formula	space group	functional	bulk modulus [GPa]
La5Se7	P-1, No. 2	ML-r2SCAN+rVV10	56
La6SbP2Se3	C2/m	ML-r2SCAN+rVV10	72
RuSn2Se6	I4/mmm, No. 139	ML-r2SCAN+rVV10	47.5
Ga2NiCo	P2_1, No. 4	ML-r2SCAN	164
ZnFeIn2Ga2O7N	P3m1	ML-r2SCAN+U	184
MgRh6Zn	C2/m	ML-r2SCAN	214
Zn7RuY3	Cmcm, No. 63	ML-r2SCAN	87
ordered Mn2In0.5Al2.5	P4/nmm, No. 129	ML-r2SCAN	85
Sc2ZnSe4 spinel	-	ML-r2SCAN	69
Ti4CuGaN2	P-6m2	ML-r2SCAN	170
AsTeS	P3m1, No. 156	ML-r2SCAN+rVV10	35.5
ScYGe2O7	C2, No. 5	ML-r2SCAN	142